# Learned estimates of DFT results for real and hypothetical materials

[ML-r²SCAN] Ta5Fe6Co12Ir8Ru9 in I4/mmm, No. 139: bulk modulus = 253 GPa
[ML-r2SCAN+rVV10 with HSE06 band edges] monoclinic BiO2(100) on top of rhombohedral KPrS2(10-14) (remark: 4f levels left out): valence offset (film less substrate) = -1.20 eV
[ML-r2SCAN+rVV10] amorphous Hf64Sr36 oxynitride with 30% N (remark: a learned potential made the glass): formation energy = -2.95 eV/atom
[ML-r²SCAN] La7ScAl8O24 in Pm-3m: electron effective mass = 0.73 m_e
[ML-HSE] Ti6ZnTe2 in P-62m: predicted band gap = 0.00 eV
[ML-r²SCAN] vanadium chromium silicide (V6Cr5Si) in Immm, No. 71, point defect Vac(V)[0], at the V-rich extreme: formation energy = 2.52 eV
[ML-r2SCAN+rVV10 with HSE06 band edges] film of bcc Mo(111) on cubic ScNiBi(100) (remark: this method failed a lab check): electron barrier = 0.25 eV
[ML-r2SCAN+U+rVV10] Tl2WI4F2 in C2/m, No. 12: hole mass = 0.97 m_e